Machine-learning estimates, not calculations

According to estimated HSE06, a defect pair of selenium incorporated on the oxygen sublattice and tungsten incorporated on the titanium sublattice in rutile (titanium(IV) oxide) has a complex binding energy (Se_O^{0} + W_Ti^{-} -> (Se_O–W_Ti)^{-}, positive = bound) of 0.28 eV.

At the surrogate HSE06 level, Ca on Al's site next to Fe on Al's site in α-Al2O3 (space group R-3c) shows a complex binding energy (Ca_Al^{+} + Fe_Al^{+} -> (Ca_Al–Fe_Al)^{2+}, positive = bound) of 0.47 eV.

According to estimated HSE06, a defect pair of beryllium at a substitutional site and nickel at a substitutional site in carbon (space group #227) has a complex binding energy (EF at midgap, positive = bound) of 3.64 eV.

At the surrogate HSE06 level, diffusion of the Sc_Be-v_Be complex in wurtzite beryllium monoxide (1- charge state) shows a migration barrier of 2.28 eV.

According to ML-estimated HSE06, cobalt interstitial migration in rhombohedral lanthanum aluminium oxide (neutral charge state) has a migration barrier of 1.35 eV.

At the surrogate HSE06 level, a defect pair of potassium incorporated on the scandium sublattice and sodium incorporated on the scandium sublattice in cubic scandium sesquioxide (space group #206) (remark: shallow levels aren't counted) shows a (0/2-) level relative to the valence band maximum of 1.34 eV.

At the ML-HSE06 level, F on N's site next to Zr on B's site in h-BN (space group P63/mmc) shows a complex binding energy (neutral defects, positive = bound) of 2.85 eV.

According to surrogate r²SCAN, Pt migration by the vacancy mechanism in NiSi2 (space group Fm-3m) (fluorite-type, on Si's site, paired with a vacancy of Si) has a migration barrier of 1.92 eV.

According to surrogate HSE06, a defect pair of a missing antimony atom and a vanadium interstitial defect in zinc-blende gallium(III) antimonide (space group #216) has a complex binding energy (neutral defects, positive = bound) of 1.74 eV.

At the ML-HSE06 level, Sb on Si's site next to Si on N's site in beta-Si3N4 (space group P63/m) (remark: shallow levels aren't counted) shows a (-/2-) level relative to the valence band maximum of 4.24 eV.

At the ML-estimated HSE06 level, a defect pair of titanium incorporated on the cadmium sublattice and a hydrogen interstitial defect in sphalerite-type cadmium(II) telluride shows a complex binding energy (Ti_Cd^{0} + H_i^{+} -> (Ti_Cd–H_i)^{+}, positive = bound) of 0.5 eV.

At the ML-estimated r²SCAN level, nitrogen interstitial migration in bixbyite diindium trioxide (3- charge state) shows a migration barrier of 2.09 eV.

At the estimated HSE06 level, F on Ge's site next to interstitial Mn in diamond-cubic Ge (space group Fd-3m) (remark: shallow levels aren't counted) shows a (2+/+) level relative to the valence band maximum of 0.03 eV.

At the surrogate HSE06 level, Hf on Si's site next to P on O's site in Si2N2O (space group Cmc21) shows a complex binding energy (neutral defects, positive = bound) of 0.16 eV.

At the estimated HSE06 level, a defect pair of phosphorus incorporated on the oxygen sublattice and a nitrogen interstitial defect in low quartz (silicon(IV) oxide) shows a complex binding energy (neutral defects, positive = bound) of 3.08 eV.

According to ML-predicted HSE06, a defect pair of niobium incorporated on the hafnium sublattice and selenium incorporated on the oxygen sublattice in monoclinic hafnium(IV) oxide (space group #14) (remark: shallow levels aren't counted) has a (3+/+) level relative to the valence band maximum of 1.56 eV.